Crystal	Space group	System	Functional	Remark	Result
orthorhombic YAlTiO5	#55	-	an ML model of an optimally tuned hybrid with spin-orbit coupling	-	predicted energy band gap 5.65 eV
LaLuO3/SrxCa1−xHfO3 (x = 0.5) on AgTaO3(001)	-	-	an ML model of a dielectric-dependent hybrid+SOC	this method failed a lab check	valence band lineup (LaLuO3 measured from Sr0.5Ca0.5HfO3) 0.95 eV
bilayer GeTeSe	-	-	ML-r2SCAN+rVV10	this method failed a lab check	ideal work of separation 0.286 J/m2
Pb (111)/BeAl2O4 (100) (olivine type) stack	-	-	ML-r2SCAN+rVV10	this method failed a lab check	work of separation W_sep 0.90 J/m2
(102)-oriented orthorhombic Rb3Y4In6Sb5As3 surface	#59	-	ML-PBEsol	-	workfunction 3.63 eV
Mn in Ti at 450 K	-	-	ML-r²SCAN	-	free energy of grain boundary segregation -0.16 eV
(210)-oriented cubic Si3C4P surface	#215	-	an ML model of the study of adsorption in HSE06 (starting from r2SCAN's structures)	-	DFT-HSE06 adsorption energy of atomic oxygen -0.54 eV
amorphous Se91Ti9 oxynitride with 8% N	-	-	ML-r²SCAN	a learned potential made the glass	predicted energy gap including band tails 2.55 eV
Ca5(PO4)3Br	Immm	P and Br on each other's sites, charge: 0	ML-r²SCAN	-	total energy change on exchanging the positions of two nearby atoms 8.41 eV
monoclinic Zn2In2Pd	#8	-	ML-r²SCAN	-	predicted energy band gap 0.00 eV
(211)-oriented cubic CaGa3 surface	#221	-	ML-r²SCAN	-	specific surface energy 0.62 J/m2
PtTe2–1L SnS2 interface	-	-	ML-r2SCAN+rVV10	-	work of separation without relaxation 0.26 J/m2
tetragonal In2TeS2	#109	sulfur interstitial (S_i), at the chemical potential limit most favorable to the defect	ML-r2SCAN+rVV10 with HSE06 band edges	further charges may be stable	defect formation energy at mid-gap 0.81 eV
glassy CoZrNbAl (atomic ratio Co:Zr:Nb:Al = 65:16:13:6)	-	-	ML-r²SCAN	a learned potential made the glass	ρ 8.07 g/cm^3
V (110) on Ta2O5 (111)	-	-	ML-r2SCAN+rVV10	this method failed a lab check	work of separation W_sep 2.80 J/m2
Ta2B (101) on CoAl (110)	-	-	ML-r2SCAN+rVV10	this method failed a lab check	work of separation W_sep 4.18 J/m2
Ho2ScHfRe6Fe2	P3m1	(10-10) surface	ML-r²SCAN	-	specific surface energy 2.43 J/m2
orthorhombic K2RbGaAs2	#72	-	ML-r²SCAN	-	bulk modulus B 20.1 GPa
Hf8Zr2FeIn5	I422	-	ML-r²SCAN	-	bulk modulus B 111 GPa
orthorhombic C10H8As2Se5	#46	-	ML-r2SCAN+rVV10	-	electron effective mass m* 2.41 m_0
cubic ordered Ga0.875Al0.125As	#216	substitutional oxygen on the arsenic site (O_As), at the chemical potential limit most favorable to the defect	ML-r2SCAN with HSE06 band edges	further charges may be stable	defect formation energy at mid-gap 3.80 eV
(001)-oriented monoclinic Y2(HPO3)3·H2O surface	#15	from the bulk band edges	ML-r²SCAN	-	valence band maximum below the vacuum level 7.76 eV
Ni (111)/Re-terminated ReB2 (0001) (rhenium diboride type) stack	-	-	ML-r2SCAN+rVV10	this method failed a lab check	work of separation W_sep 5.14 J/m2
(111)-oriented cubic PtSc6Ga2O8 surface	#225	from the bulk band edges	ML-HSE06	-	valence band maximum below the vacuum level 4.31 eV